Fd-3m ZnRh2O4(111) on Fm-3m K2O(111)
functional: ML-r2SCAN+rVV10 with HSE06 band edges
valence offset (film less substrate): 0.10 eV

Si<sub>2</sub>As<sub>2</sub>O<sub>7</sub> (P3)
functional: ML-DFT-r2SCAN
mean electron effective mass: 1.59 m_e

LaB<sub>3</sub>Cr<sub>4</sub>O<sub>12</sub> (Im-3)
functional: ML-r2SCAN+U
estimated band gap: 2.96 eV

amorphous 54.6HfO<sub>2</sub>-42.3TiO<sub>2</sub>-3.1Bi<sub>2</sub>O<sub>3</sub> (mol%)
functional: ML-r2SCAN+rVV10
remark: a learned potential made the glass
Young's modulus: 131 GPa